Surrogate-model predictions

ML-predicted HSE06 gives the nearest-neighbour pair of Fe at an interstitial site and substitutional Ti on the Ga site in InGaZnO4 in P2/m (an ordered alloy) a binding energy (positive if they attract) (Ti_Ga(+1) + Fe_i(0) → Ti_Ga–Fe_i(+1)) of 0.15 eV.

estimated HSE06 gives the Cd_La-Ta_La pair in hexagonal La2O3 an energy lowering upon pairing, Cd_La(+1) + Ta_La(+2) → Cd_La–Ta_La(+3) of 0.36 eV.

ML-estimated HSE06 predicts that Be on W's site next to Ti on W's site in tungstenite (WS2) in P63/mmc has an equilibrium binding energy at the valence band's top of 0.54 eV.

ML-estimated HSE06 gives Hf on Ga's site next to Y on Ga's site in wurtzite GaN a binding energy (attraction positive) for Hf_Ga(+1) + Y_Ga(0) → Hf_Ga–Y_Ga(+1) of 0.07 eV.

ML-predicted HSE06 gives an O interstitial beside Lu in place of one Hf atom in monoclinic HfO2 a binding energy (positive if they attract) (between neutral defects) of 1.04 eV.

estimated HSE06 predicts that the P-on-Si substitution in the first coordination shell of substitutional K on the Si site in 4H-SiC in P63mc has a defect-pair binding energy for K_Si(-3) + P_Si(+1) → K_Si–P_Si(-2) of 1.45 eV.

ML-HSE06 predicts that the 1NN complex of the Sr-on-Be substitution with the O vacancy in wurtzite BeO in P63mc has a defect-pair binding energy for Sr_Be(0) + v_O(-4) → Sr_Be–v_O(-4) of 3.22 eV.

ML-predicted HSE06 gives a single Ni interstitial adjacent to N at a site normally held by O in wurtzite ZnO in P63mc a binding energy of the complex formed via N_O(0) + Ni_i(+2) → N_O–Ni_i(+2) of 0.49 eV.

ML-estimated HSE06 predicts that S at a site normally held by O directly beside Si at a site normally held by Zr in monoclinic ZrO2 has a binding energy (positive if they attract) (S_O(+2) + Si_Zr(0) → S_O–Si_Zr(+2)) of 1.89 eV.

ML-estimated HSE06 predicts that a Mo_Ga substitution paired with a N interstitial in β-Ga2O3 has an energy released by the reaction Mo_Ga(+1) + N_i(-1) → Mo_Ga–N_i(0) of 1.19 eV.

ML-predicted HSE06 gives a complex of substitutional Be on the Al sublattice and an I_O substitution in sapphire (Al2O3) a binding energy associated with Be_Al(+1) + I_O(+1) → Be_Al–I_O(+2) of 2.63 eV.

ML-predicted HSE06 predicts that C at a site normally held by Sn and one Ta atom in place of a host Sn atom on neighbouring sites in rutile SnO2 in P42/mnm has a complex binding energy for total charge +2 of 0.21 eV.

estimated HSE06 predicts that the La_Al-N_i pair in wurtzite AlN has a charge-conserving binding energy for La_Al(0) + N_i(+1) → La_Al–N_i(+1) of 0.23 eV.

ML-HSE06 predicts that a complex of Al replacing a Ge atom and a Zn_Ge substitution in diamond-cubic Ge in Fd-3m has a binding energy (positive if they attract) (Al_Ge(-1) + Zn_Ge(-2) → Al_Ge–Zn_Ge(-3)) of -0.93 eV.

ML-predicted HSE06 gives the O_P-C_i complex in zinc-blende GaP in F-43m a binding energy for O_P(0) + C_i(-1) → O_P–C_i(-1) of 2.4 eV.

ML-predicted HSE06 predicts that boron in place of one carbon atom next to an oxygen interstitial in C in Fd-3m has an association energy for B_C(-1) + O_i(0) + h⁺ → B_C–O_i(0) of 1.43 eV.